(Dy,Sn)O$_{x}$-inserted amorphous SiO$_{2}$/HfO$_{2}$ (inserted cations: 75% Dy, 25% Sn) | ML-DFT (r2SCAN) (remark: a learned potential made the glass; this method failed a lab check; the HfO2 is largely crystalline) | threshold shift: -0.311 V
Na$_{2}$TiTe$_{3}$ (C2/m) | ML-DFT (r2SCAN) | bulk modulus: 29.4 GPa
ScPdPtGa3 (Pmn21) | ML-DFT (r2SCAN) | formation energy: -0.80 eV per atom
In0.25Al0.75As/Al0.3125Ga0.6875P on AlAs0.6875P0.3125(001) | ML-HSE06 with spin–orbit coupling (remark: this method failed a lab check) | electron barrier from the first layer into the second: -0.10 eV
(131)-oriented As$_{3}$GeO surface (Cmcm) | ML-DFT (r2SCAN) | surface energy: 0.24 J/m²
CdCu$_{2}$Si$_{2}$Te$_{3}$S$_{3}$ (P$\bar{1}$) | ML-HSE06, on the structure from r2SCAN | electronic permittivity in HSE06: 6.90
Al(110)–single-layer BiOCl interface | ML-r2SCAN+rVV10 with HSE06 band edges (remark: this method failed a lab check) | electron barrier: -0.41 eV
(011)-oriented Q-phase sodium metaniobate surface | ML-DFT (r2SCAN) | surface energy: 0.92 J/m²
I-42d CuAlS2(101) on P21/c Ba2TiO4(10-1) | ML-r2SCAN+rVV10 (remark: this method failed a lab check) | work of separation: 1.35 J/m²
Tl$_{2}$Sc$_{2}$SnS$_{6}$ (Pnnm), S-on-Tl antisite defect | ML-hybrid DFT (HSE06) (remark: further charges may be stable) | transition level above valence band (+1/0): 0.52 eV
Ba$_{2}$Mg$_{3}$In$_{2}$Si$_{2}$Pt$_{5}$ (P3m1) | ML-DFT (r2SCAN) | predicted band gap: 0.00 eV
Ge$_{2}$ON$_{2}$(110) [Cmc2$_{1}$] on a SnO(001) [P4/nmm] substrate | ML-r2SCAN+rVV10 (remark: this method failed a lab check) | work of separation: 0.84 J/m²